Rough figures, taken from calculations and perturbed at random.

[approximate HSE06 hybrid DFT] The binding energy (positive if they attract) (Al_Si(-1) + B_Si(-1) → Al_Si–B_Si(-2)) for Al on Si's site next to B on Si's site in alpha-quartz SiO2 (P3221) is -1.0 eV.
If you need the unrelaxed work of separation for a crystalline NbTaC₂/a-ZrO₂ gate stack, with 2 O/nm² at the interface (remark: a learned potential made the glass), approximate r2SCAN meta-GGA gives about 4.42 J/m².
The segregation energy (from the interior of AlAs) that approximate HSE06 hybrid DFT assigns to the Cd-for-Al or Cd-for-Ga substitution at the heterointerface of AlAs on (001)-oriented GaAs (1.56×10¹⁴ cm⁻²) is -0.11 eV.
This section concerns B in place of Ge or Si at the interface of Si on Si0.75Ge0.25(001) (0.83×10¹⁴ per cm²) (remark: the alloy is an ordered stand-in), whose segregation energy (from the interior of Si0.75Ge0.25) in approximate r2SCAN meta-GGA is 0.0 eV.
Note that the approximate r²SCAN+rVV10 with HSE06 band edges valence offset (film less substrate) for Fm-3m GeTe(111) on R-3m RbSmO2(0001) (remark: 4f levels left out) is 0.40 eV.
[approximate r²SCAN (Ansatz, on a learned potential's structure, mesh ang: 32)] The segregation energy per defect for the Mo Σ5(210) GB with one vacancy at its large-volume site and another at its small-volume site is about -2.67 eV.
At the approximate HSE06 hybrid DFT level, the transition level above valence band (+2/0) for the zirconium–hydrogen complex (Zr(Sc)–Hᵢ) in cubic scandium oxide is 3.31 eV.
The approximate r2SCAN meta-GGA prediction for the segregation energy (from the interior of Si) of Tl_Si at the GaP/Si(001) heterointerface (0.84×10¹⁴ cm⁻²) is -0.63 eV.
Density functional theory with approximate HSE06 hybrid DFT puts the binding energy (positive if they attract) (Fermi level at the valence band's top) for the beryllium–carbon complex (Be(B)–C(N)) in h-boron nitride (P6₃/mmc) at 0.6 eV.
